amorphous In0.51Al0.4Ge0.09O1.55 was studied in ML-r2SCAN (remark: a learned potential made the glass), where its dielectric constant κ (static) equals 12.4. amorphous Si-N-H (21 at.% N and 9 at.% H, balance Si, ρ = 2.407 g/cm³) was studied in ML-r2SCAN (remark: a learned potential made the glass), where its dielectric constant κ (static) equals 14.3.